# Approximate values from a learned model for possibly hypothetical materials

Q: What does ML-r²SCAN shifted to the HSE06 gap give for AcF$_3$ [#194]?
A: The refractive index at 589 nm (along c) is 1.60.

Q: What does ML-r2SCAN give for SnCs$_2$F$_6$ [#164]?
A: The mean phonon frequency is 216 cm-1.

Q: What does ML-r2SCAN give for SnRhCoV [#164]?
A: The reflectance (550 nm) is 53.8 %.

Q: What does ML-r2SCAN give for Ta2SB2 [Cmmm]?
A: The interband ε2 (0.75 eV) is 34.3.

Q: What does ML-r2SCAN give for Ca2TiSnN4 [P2/m] (at 300 K)?
A: The lattice thermal diffusivity is 1.78 mm²/s.

Task: estimate the ML-r2SCAN result for Ga$_2$Ir$_4$FeHf [#123].
Answer: interband ε2 (1.25 eV) 20.2

Task: estimate the ML-r2SCAN result for Sn$_3$AgCuHf$_3$Ca$_3$ [#44].
Answer: absorption of a small sphere in water (400 to 700 nm) 16.5 μm²/μm³

Q: What does ML-r2SCAN give for Rh$_3$GdC [#221]?
A: The density is 11.1 g/cm³.

Task: estimate the ML-r²SCAN+rVV10 result for CuRbS [#63].
Answer: predicted least direct gap 1.83 eV

Q: What does ML-r²SCAN+rVV10 shifted to the HSE06 gap give for IrTlK$_2$Cl$_6$ [#164]?
A: The birefringence at 589 nm is 0.030.

Task: estimate the ML-r²SCAN+rVV10 result for Y-Te-S glass (27 at.% Te and 21 at.% S, balance Y) (remark: a learned potential made the glass).
Answer: mean bond length 2.891 Å

Q: What does ML-r²SCAN+rVV10 give for NbAgBr$_6$ [#148]?
A: The distance to the next valence band is 0.002 eV.

Task: estimate the ML-r2SCAN result for Mg6LaBi5 [P2/m].
Answer: absorption of a small sphere in water (700 to 1350 nm) 1.80 μm²/μm³

Task: estimate the ML-r2SCAN result for AuTi$_4$Sc$_4$C$_3$N [#166].
Answer: interband ε2 (1.5 eV) 16.5

Task: estimate the ML-r2SCAN result for Tm4Al8AgAu2 [Pn-3m].
Answer: absorption of a small sphere in water (700 to 1350 nm) 4.36 μm²/μm³

Task: estimate the ML-r2SCAN result for V4Mo3Al [P4/mmm].
Answer: daylight through a 10 nm film 15.9 %